Formula	Space group	Functional	Result
tetragonal KNaSr2Ti2Ta2N8	P4mm, no. 99	ML-r²SCAN	gap to the next-higher conduction band 0.84 eV
Al6S13	Imm2	ML-r²SCAN	cohesive energy per atom with spin-orbit coupling (SOC) 4.05 eV/atom
As2Te2S	R3m	ML-r²SCAN+rVV10	hole effective mass in the ab plane 0.41 m0
orthorhombic RhPd5	Cmmm, no. 65	ML-r²SCAN	reflectivity at the dip 66.1 %
hexagonal Ca2Cu12As7	P-6, no. 174	ML-r²SCAN	unsigned degree of spin polarisation at E_F 3.8 %
tetragonal Ba8Si5S	I-4, no. 82	ML-r²SCAN+rVV10	cohesive energy per atom with spin-orbit coupling (SOC) 3.89 eV/atom
orthorhombic Ba3Mn2O7	Ima2, no. 46	ML-r²SCAN	K/G 2.02
cubic Sc6Ni16Ga7	Fm-3m, no. 225	ML-r²SCAN	single-crystal elastic constant C12 110 GPa
monoclinic Y2Ga8O15	P21, no. 4	ML-r²SCAN	predicted minimum direct energy gap 3.28 eV
orthorhombic Ni3Te8Pt6S4	Ima2, no. 46	ML-vdW-DF-cx	magnetic moment per atom 0.000 μ_B/atom
monoclinic TmTi6CuGe2	P2/m, no. 10	ML-r²SCAN	reflectance at 450 nm 49.4 %
tetragonal Mg3RuH7	P42/mnm, no. 136	ML-r²SCAN	Debye temperature from the mean lattice vibrational frequency 1482 K